* Ga0.8125In0.1875As–Al0.375Ga0.625As0.375Sb0.625 heterointerface on InP(001): ML-HSE06+SOC (remark: this method failed a lab check) valence band offset ΔE_v (positive if lower in Al0.375Ga0.625As0.375Sb0.625) -0.25 eV
* Sc17GaIr6O36 [P1], 300 K: ML-DFT-r2SCAN κ_L (isotopically pure) 8.3 W/m-K
* Ti3C2Cl2/1L InSe junction: ML-r2SCAN+rVV10 with HSE06 band edges (remark: this method failed a lab check) Φ_Bn 0.56 eV
* Sn2S3 (101) [Pnma] deposited on Ca4P2O (001) [I4/mmm]: ML-r2SCAN+rVV10 with HSE06 band edges valence band offset ΔE_v (positive if lower in Ca4P2O) -0.29 eV
* amorphous Zr49Hf43Sc8 oxide: ML-r2SCAN+rVV10 (remark: a learned potential made the glass) per-atom formation energy -3.71 eV per atom
* Mg5CBi2 [P4/mmm]: ML-r2SCAN+rVV10 predicted VBM–CBM gap 0.00 eV
* SrMg2As2 (10-11) [P-3m1] deposited on SnO2 (100) [P42/mnm]: ML-r2SCAN+rVV10 with HSE06 band edges valence band offset ΔE_v (positive if lower in SnO2) 3.28 eV
* Bi2GaAlO6 [P2/m], 300 K: ML-DFT-r2SCAN κ_L (isotopically pure) 3.12 W/m-K
* Co2P contact to ZnTe (001): ML-DFT-r2SCAN interfacial energy 1.36 J/m2
* Sn (100) coating on PbF2 (111) (fluorite type): ML-r2SCAN+rVV10 with HSE06 band edges Φ_Bn 2.12 eV
* Na2MgTe2 [Cmc21], (510) surface: ML-DFT-r2SCAN surface energy γ 0.29 J/m2
* largely disordered NiPb on an amorphous HfO2 substrate, with 2 interfacial O atoms per nm²: ML-DFT-r2SCAN (remark: a learned potential made the glass) unrelaxed work of separation 1.16 J/m2
* AgZn2GaSe4 [I-42m], (102)-oriented surface: ML-r2SCAN+rVV10 ionisation energy 5.82 eV
* CsAgTe6Rh7 [P2/m]: ML-DFT-r2SCAN modulus of elasticity in shear 24.0 GPa
* Ni2Al2O5 [P2/m]: ML-DFT-r2SCAN predicted VBM–CBM gap 2.08 eV
* lanthanum(III) selenide (La2Se3) [Fddd], mercury replacing lanthanum: ML-DFT-HSE06 (remark: further charges may be stable) (+/0) donor level above the valence band 0.50 eV
* La3SbTe2 [Immm], neutral missing lanthanum atom, in the lanthanum-rich limit: ML-r2SCAN+rVV10 E_f 2.33 eV
* BiRb [R-3m], (01-15)-oriented surface: ML-r2SCAN+rVV10 surface energy γ 0.26 J/m2
* ScSnH4N5O3 [P21/c]: ML-r2SCAN+rVV10 CBM effective mass 1.61 m₀
* glassy Na-doped Lu2O3 (23 cation % Na): ML-DFT-r2SCAN (remark: a learned potential made the glass) static k value 13.8
* Sn4MnPt3 [P4/mmm]: ML-DFT-r2SCAN compression modulus 111 GPa
* glassy germanium-tellurium-selenium (27 at.% Ge, 26 at.% Te and 47 at.% Se): ML-r2SCAN+rVV10 (remark: a learned potential made the glass) density (d) 4.60 g cm⁻³
* NbCrIr6 [P-6m2], (11-21)-oriented surface: ML-RPBE energy of adsorption of CO (GGA-RPBE) -1.95 eV
* Fm-3m SrS(100) on Fm-3m LiH(100), fit 2: ML-r2SCAN+rVV10 (remark: this method failed a lab check) W_sep 0.37 J/m2